Task: estimate the ML-DFT (r2SCAN) result for Rb2SrSnO4 in I-4.
Answer: energy separation between the two highest valence bands 0.014 eV

Task: estimate the ML-DFT (r2SCAN) result for cubic EuRhF₆ in Fm3̄m, #225.
Answer: spacing between the uppermost valence band and the next one of like spin 0.000 eV